Machine-learning estimates, not calculations

ML-predicted r²SCAN+rVV10 gives a cubic BaSnO$_3$(100)/post-perovskite CaPtO$_3$(010) stack an interface separation energy of 1.59 J/m².

ML-predicted r²SCAN+rVV10 gives a monoclinic CoGe(001)/PbFCl-type NdSF(001) stack (remark: this method failed a lab check: work of separation) an interface separation energy of 1.61 J/m².

ML-predicted r²SCAN+rVV10 gives an Ag(111)/LiF(001) (rock salt type) stack (remark: this method failed a lab check: a work of adhesion's change between two substrates) a work of interfacial separation per unit area of 0.36 J/m².

ML-predicted r²SCAN+rVV10 gives an orthorhombic NiSi(001)/rhombohedral RbSmSe$_2$(10$\bar{1}$1) stack (remark: this method failed a lab check: work of separation) an interface separation energy of 0.77 J/m².

ML-predicted r²SCAN+rVV10 gives C2/c Cu6Sn5(001) on Pm-3m YMg(100) an interface separation energy of 2.71 J/m².

ML-predicted r²SCAN+rVV10 predicts that a cubic Cu$_3$Au(100)/trigonal La$_2$O$_3$(01$\bar{1}$1) stack (remark: this method failed a lab check: work of separation) has an interface separation energy of 1.12 J/m².

ML-predicted r²SCAN+rVV10 predicts that a fluorite-type NiSi$_2$(111)/orthorhombic SrSn(001) stack has an interface separation energy of 1.36 J/m².

ML-predicted r²SCAN+rVV10 predicts that a c-BN(110)/orthorhombic RuSb$_2$(110) stack has an interface separation energy of 0.55 J/m².

ML-predicted r²SCAN+rVV10 predicts that a tetragonal NbP(001)/scheelite CaWO$_4$(001) stack (remark: this method failed a lab check: work of separation) has an interface separation energy of 1.84 J/m².

ML-predicted r²SCAN+rVV10 gives a bcc Mo(100)/hexagonal Pt$_2$Ge(10$\bar{1}$1) stack an interface separation energy of 4.45 J/m².

ML-predicted r²SCAN+rVV10 gives P63/mmc Cr2AlC(10-10) on Fm-3m LiI(100) (remark: this method failed a lab check: work of separation) an interface separation energy of 0.32 J/m².

ML-predicted r²SCAN+rVV10 gives a TaN(10$\bar{1}$1) (P$\bar{6}$m2)/orthorhombic SrNbO$_3$(100) stack an interface separation energy of 3.25 J/m².